Machine-learning estimates, not calculations

crystal, functional, remark, interfacial work of separation [J/m²]
MgPd(110)/zinc metasilicate (110) interface, ML-estimated r2SCAN+rVV10, this method failed a lab check: work of separation, 1.36
beryllium(0001)/Co2Al9(101) interface, ML-estimated r2SCAN+rVV10, -, 2.83
tantalum monoboride (010)/V6Si5(011) interface, ML-estimated r2SCAN+rVV10, -, 4.8
titanium nitride (001) on top of lanthanum oxyorthosilicate (−101), ML-estimated r2SCAN+rVV10, this method failed a lab check: a work of adhesion's change between two substrates, 1.05
platinum(110)/molybdenum phosphide (10-11) interface, ML-estimated r2SCAN+rVV10, -, 4.04
LaNi2(111)/FeNi3(110) interface, ML-estimated r2SCAN+rVV10, -, 3.1
hafnium diboride (10-11)/silver(100) interface, ML-estimated r2SCAN+rVV10, -, 2.51
Ta2Se(001)/palladium silicide (10-10) interface, ML-estimated r2SCAN+rVV10, -, 0.98
Fm-3m Pt(111) on Pm-3m ScPt(110), ML-estimated r2SCAN+rVV10, -, 3.98
cubic carbon(110)/barium triselenide (001) interface, ML-estimated r2SCAN+rVV10, -, 1.13
I41md TaP(103) on P213 PdGa(110), ML-estimated r2SCAN+rVV10, -, 2.27
aluminum(111) on top of yttrium orthovanadate (100), ML-estimated r2SCAN+rVV10, this method failed a lab check: a work of adhesion's change between two substrates, 0.86
Ba(110) on HfN(110) (rock salt structure), ML-estimated r2SCAN+rVV10, "this method has passed no lab check, and failed one on pairs that react", 2.14
magnesium(10-11)/gallium(111) interface, ML-estimated r2SCAN+rVV10, -, 1.62
zirconium trialuminide (001)/YZn(100) interface, ML-estimated r2SCAN+rVV10, -, 2.72
potassium(110) on top of antimony trioxide (100), ML-estimated r2SCAN+rVV10, this method failed a lab check: a work of adhesion's change between two substrates, 0.51
copper niobium sulfide (100)/Si3Ge(110) [diamond structure (100)] interface, ML-estimated r2SCAN+rVV10, -, 1.25
Hf2Ge(112)/ilmenite-type calcium stannate (0001) interface, ML-estimated r2SCAN+rVV10, this method failed a lab check: work of separation, 1.34
rhombohedral gallium oxide (10-11)/titanium trisulfide (10-1) interface, ML-estimated r2SCAN+rVV10, -, 0.64
scandium trialuminide (110)/barium hexafluorostannate (11-20) interface, ML-estimated r2SCAN+rVV10, this method failed a lab check: work of separation, 1.25
discandium carbide (0001)/zinc tungstate (110) interface, ML-estimated r2SCAN+rVV10, this method failed a lab check: work of separation, 3.2
LuMg(110)/scandium tantalate (110) interface, ML-estimated r2SCAN+rVV10, this method failed a lab check: work of separation, 2.03
P63/mmc Nb4AlC3(0001) on R-3m Ba3P2O8(0001), ML-estimated r2SCAN+rVV10, this method failed a lab check: work of separation, 0.39
I41/amd Mo2N(001) on Fdd2 Sr3P4(100), ML-estimated r2SCAN+rVV10, this method failed a lab check: work of separation, 2.59